Machine-learning estimates, not calculations

ML-estimated r2SCAN+rVV10 run on Rh(001) on top of Sn-terminated CaSnO3(010) (remark: this method failed a lab check: a work of adhesion's change between two substrates) finished: work of interfacial separation per unit area = 2.44 J m⁻²
ML-estimated r2SCAN+rVV10 run on orthorhombic SrSi6N8(010)/tetragonal SnO2(100) finished: interface separation energy = 2.75 J m⁻²
ML-estimated r2SCAN+rVV10 run on chalcopyrite AgGaTe2(110)/cubic Cs2GeF6(110) finished: interface separation energy = 0.22 J m⁻²
ML-estimated r2SCAN+rVV10 run on L12 Ni3Si(110)/cubic Ti2C(110) finished: interface separation energy = 5.23 J m⁻²
ML-estimated r2SCAN+rVV10 run on hexagonal La(0001)/face-centered cubic Pb(100) finished: interface separation energy = 1.84 J m⁻²
ML-estimated r2SCAN+rVV10 run on tetragonal LaCuOS(001)/cubic InP(110) finished: interface separation energy = 1.1 J m⁻²
ML-estimated r2SCAN+rVV10 run on RuAl(110) on top of Ta-terminated Ta2B(001) (remark: this method has passed no lab check, and failed one on pairs that react) finished: work of interfacial separation per unit area = 4.97 J m⁻²
ML-estimated r2SCAN+rVV10 run on tetragonal Mo2N(001)/face-centered cubic Pt(100) finished: interface separation energy = 4.34 J m⁻²
ML-estimated r2SCAN+rVV10 run on rhombohedral Ti5Al2C3(0001)/orthorhombic Cu2GeTe3(101) finished: interface separation energy = 2.93 J m⁻²
ML-estimated r2SCAN+rVV10 run on Imm2 SrSi6N8(010) on P4/nmm LaCuOSe(101) finished: interface separation energy = 1.63 J m⁻²
ML-estimated r2SCAN+rVV10 run on Pu2C3-type Y2C3(100)/TiSi2(010) [Cmcm] finished: interface separation energy = 2.73 J m⁻²
ML-estimated r2SCAN+rVV10 run on W(110) on SnO(001) (litharge structure) (remark: this method failed a lab check: a work of adhesion's change between two substrates) finished: work of interfacial separation per unit area = 1.71 J m⁻²
ML-estimated r2SCAN+rVV10 run on Mo(110) on PtCoO2(11−20) (delafossite structure) (remark: this method has passed no lab check, and failed one on pairs that react) finished: work of interfacial separation per unit area = 3.88 J m⁻²
ML-estimated r2SCAN+rVV10 run on trigonal Sc2C(0001)/cubic AlSb(111)B (remark: this method failed a lab check: work of separation) finished: interface separation energy = 2.38 J m⁻²
ML-estimated r2SCAN+rVV10 run on Ba(110) on Ta2Si(101) (CuAl2 structure) (remark: this method has passed no lab check, and failed one on pairs that react) finished: work of interfacial separation per unit area = 1.73 J m⁻²
ML-estimated r2SCAN+rVV10 run on V(110) on top of β-gallia-structured Ga2O3(100) (remark: this method failed a lab check: a work of adhesion's change between two substrates) finished: work of interfacial separation per unit area = 2.46 J m⁻²